Na3AmSb2O6 [P-3m1]; ML-r²SCAN shifted to the HSE06 gap; photovoltaic efficiency limit of a 0.5 μm film from direct optical transitions 6.0 %
RbYSiO<sub>4</sub> [P2<sub>1</sub>/m, no. 11]; ML-r²SCAN shifted to the HSE06 gap with spin–orbit coupling; long-wavelength index of refraction 1.69
LiCeTe2 [P63/mmc]; ML-r²SCAN shifted to the HSE06 gap; direct absorption coefficient at 589 nm 0.0 per μm
AmOF [R-3m, no. 166]; ML-r²SCAN shifted to the HSE06 gap; photovoltaic efficiency limit of a 0.5 μm film from direct optical transitions 3.4 %
CaLa2Pt9 [R-3m]; ML-r²SCAN; atomic volume 19.1 Å3/atom
Ga<sub>5</sub>Li [C2/m, no. 12]; ML-r²SCAN; atomic volume 17.6 Å3/atom
Ag4HfO4 [I-42m]; ML-r²SCAN shifted to the HSE06 gap; 589 nm birefringence 0.037
Ti<sub>2</sub>GaFePb<sub>4</sub>O<sub>12</sub> [I4mm, no. 107]; ML-r²SCAN+U; magnetic moment per atom 0.000 μB/atom